Surrogate-model predictions

{"formula": "film of Ti(0001) on polar orthorhombic hafnia-type ZrO₂(100)", "xc": "surrogate r2SCAN+rVV10", "remark": "this method failed a lab check: a work of adhesion's change between two substrates", "work of separation [J/m²]": 3.17}
{"formula": "Th(111) (Fm-3m) on top of MgF₂(110) (P4₂/mnm)", "xc": "surrogate r2SCAN+rVV10", "remark": "this method failed a lab check: work of separation", "work of separation [J/m²]": 0.92}
{"formula": "TaSb₂(20-1) (C2/m) on top of W(110) (Pm-3n)", "xc": "surrogate r2SCAN+rVV10", "work of separation [J/m²]": 3.09}
{"formula": "Pbcn Mo2C(010) on Pmmn RuB2(100)", "xc": "surrogate r2SCAN+rVV10", "work of separation [J/m²]": 4.46}